Values estimated by a neural network for materials that may not exist (not first-principles results):

According to ML-DFT (r2SCAN), Ni6FeAl (Pm-3, cubic) has a density ρ of 8.25 g/cm³.

According to ML-DFT (r2SCAN), YZrCu4Si4 (P4/mmm, tetragonal) has a density ρ of 6.10 g/cm³.

At the ML-r2SCAN+U level, LiCuSr5DyO8 (P2/c) shows a density ρ of 5.57 g/cm³.

According to ML-DFT (r2SCAN), KCdSb (Pnma) has a density ρ of 4.80 g/cm³.

According to ML-r2SCAN+rVV10, Na3GaTe3 (P213) has a density ρ of 4.13 g/cm³.

According to ML-r2SCAN+rVV10, In2SnSe4 (P-42m, tetragonal) has a density ρ of 5.14 g/cm³.

At the ML-DFT (r2SCAN) level, Au2Si3Bi (C2/m, monoclinic) shows a density ρ of 8.77 g/cm³.

According to ML-DFT (r2SCAN), Ta2CuAu (P4mm) has a density ρ of 16.0 g/cm³.

At the ML-r2SCAN+rVV10 level, LaVS4 (P-1, triclinic) shows a density ρ of 3.62 g/cm³.

At the ML-DFT (r2SCAN) level, NbAuSn2 (P4/mmm, tetragonal) shows a density ρ of 10.8 g/cm³.

According to ML-DFT (r2SCAN), Sc2O2S (P63/mmc) has a density ρ of 3.76 g/cm³.

At the ML-DFT (r2SCAN) level, La2CuAg3Si4 (P-4m2) shows a density ρ of 6.72 g/cm³.

At the ML-r2SCAN+rVV10 level, Zn2O(HfN2) (Pmn2_1, orthorhombic) shows a density ρ of 7.75 g/cm³.

At the ML-r2SCAN+U level, Cr2Si4O11 (C2/m, monoclinic) shows a density ρ of 3.16 g/cm³.

According to ML-DFT (r2SCAN), NaLi2PS4 (Aem2, orthorhombic) has a density ρ of 2.00 g/cm³.

At the ML-DFT (r2SCAN) level, HfCo2Sn2O8 (P1, triclinic) shows a density ρ of 7.21 g/cm³.

According to ML-DFT (r2SCAN), ScRuIn (P-62m) has a density ρ of 7.76 g/cm³.

According to ML-DFT (r2SCAN), ScPt8Cu2 (C2/m, monoclinic) has a density ρ of 17.6 g/cm³.

According to ML-DFT (r2SCAN), Ba2BiNbO6 (Fm-3m, cubic) has a density ρ of 7.01 g/cm³.

At the ML-DFT (r2SCAN) level, La4As3S (Cmmm, orthorhombic) shows a density ρ of 5.86 g/cm³.

At the ML-DFT (r2SCAN) level, Mg2NH (R-3m, rhombohedral) shows a density ρ of 2.34 g/cm³.

According to ML-DFT (r2SCAN), YSc9Au3 (C2/m, monoclinic) has a density ρ of 6.07 g/cm³.

At the ML-DFT (r2SCAN) level, Ta4BeB3 (Pmm2, orthorhombic) shows a density ρ of 13.6 g/cm³.

According to ML-r2SCAN0, Cs2AcU3O12 (R-3m, rhombohedral) has a density ρ of 6.46 g/cm³.

According to ML-HSE06+D3, TlO2 (C2/c, monoclinic) has a density ρ of 9.8 g/cm³.

At the ML-DFT (PBEsol) level, Sm3TaRh4 (Cmmm) shows a density ρ of 11.1 g/cm³.

At the ML-DFT (r2SCAN) level, Ba3Sr2Ga9 (Immm, orthorhombic) shows a density ρ of 5.27 g/cm³.

According to ML-DFT (r2SCAN), NaAc(SeO4)2 (P-4, tetragonal) has a density ρ of 5.05 g/cm³.

At the ML-DFT (r2SCAN) level, VP3 (Pnma, orthorhombic) shows a density ρ of 4.01 g/cm³.

At the ML-DFT (r2SCAN) level, Ho2Ni12Ge7 (P-6, hexagonal) shows a density ρ of 9.2 g/cm³.

At the ML-DFT (r2SCAN) level, Ba3SrCoO6 (R-3c) shows a density ρ of 6.13 g/cm³.

At the ML-DFT (r2SCAN) level, Ba2CuNi2Sn8Ru (P21) shows a density ρ of 7.49 g/cm³.